Machine-learning estimates, not calculations

According to surrogate HSE06, Re interstitial migration in zinc-blende indium monophosphide (space group No. 216) (q=+2) has a migration barrier of 1.38 eV. According to estimated HSE06, a pair made of a Si-on-Hf antisite and an As-on-O substitution in hafnon (hafnium(IV) silicate) (remark: shallow levels aren't counted) has a (3+/+) defect level above the top of the valence band of 2.21 eV. At the estimated HSE06 level, a pair made of a K-on-B substitution and an As-on-B antisite in cubic boron monoarsenide (remark: shallow levels aren't counted) shows a (+/0) defect level below the bottom of the conduction band of 1.17 eV. According to ML-HSE06, a pair made of an interstitial Be atom and a Ta-on-W substitution in tungstenite (tungsten(IV) sulfide) (space group No. 194) has a binding energy Eb (neutral defects, > 0 is attractive) of 1.62 eV.